A fitted model's guesses for materials that may not exist (not simulated directly):

1. Cu3Al(100) [Pmmn] on top of Te4O9(0001) [R-3]: ML-r2SCAN+rVV10 with HSE06 band edges (remark: this method failed a lab check) electron barrier 0.50 eV
2. Fm-3m CoSi2(111) on P4mm BaTiO3(110): ML-r2SCAN+rVV10 with HSE06 band edges (remark: this method failed a lab check) electron barrier -0.03 eV
3. P63/mcm Ti5Si3(0001) on P21/c ZrO2(110): ML-r2SCAN+rVV10 with HSE06 band edges (remark: this method failed a lab check) electron barrier 0.79 eV
4. Fm-3m Pt(100) on R-3m Bi2Te3(0001): ML-r2SCAN+rVV10 with HSE06 band edges (remark: this method failed a lab check) electron barrier -0.49 eV
5. Ni(110) [Fm-3m] on top of OsAs2(010) [Pnnm]: ML-r2SCAN+rVV10 with HSE06 band edges (remark: this method failed a lab check) electron barrier 0.23 eV
6. CoSi2(110) [Fm-3m] on top of Bi2MoO6(100) [Pca21]: ML-r2SCAN+rVV10 with HSE06 band edges (remark: this method failed a lab check) electron barrier 0.27 eV
7. Nb3Ge(110) [Pm-3n] on top of La2O2Te(103) [I4/mmm]: ML-r2SCAN+rVV10 with HSE06 band edges (remark: this method failed a lab check) electron barrier 0.82 eV
8. ZrC(100) [Fm-3m] on top of SiO2(100) [P41212]: ML-r2SCAN+rVV10 with HSE06 band edges (remark: this method failed a lab check) electron barrier 3.75 eV
9. TaB2(10-12) [P6/mmm] on top of Li2O(111) [Fm-3m]: ML-r2SCAN+rVV10 with HSE06 band edges (remark: this method failed a lab check) electron barrier 2.68 eV
10. ZrTe(11-20) [P-6m2] on top of ZnS(0001)A [P63mc] [4H polytype]: ML-r2SCAN+rVV10 with HSE06 band edges (remark: this method failed a lab check) electron barrier 1.29 eV
11. Ti(10-11) [P63/mmc] on top of NaO(10-10) [P-62m], coincidence cell 2: ML-r2SCAN+rVV10 with HSE06 band edges (remark: this method failed a lab check) electron barrier 0.89 eV
12. Mo2GaC(0001) [P63/mmc] on top of ZnSnP2(101) [I-42d]: ML-r2SCAN+rVV10 with HSE06 band edges (remark: this method failed a lab check) electron barrier 1.00 eV
13. Ag2F(01-11) [P-3m1] on top of AlPO4(10-10) [P3121], coincidence cell 2: ML-r2SCAN+rVV10 with HSE06 band edges (remark: this method failed a lab check) electron barrier 1.54 eV
14. Co2MnSn(110) [Fm-3m] on top of Y3Al5O12(110) [Ia-3d]: ML-r2SCAN+rVV10 with HSE06 band edges (remark: this method failed a lab check) electron barrier 2.53 eV
15. NiAl(110) [Pm-3m] on top of Cu2CdSnTe4(101) [I-42m]: ML-r2SCAN+rVV10 with HSE06 band edges (remark: this method failed a lab check) electron barrier 0.14 eV
16. W5Si3(110) [I4/mcm] on top of InSb(100) [F-43m]: ML-r2SCAN+rVV10 with HSE06 band edges (remark: this method failed a lab check) electron barrier -0.04 eV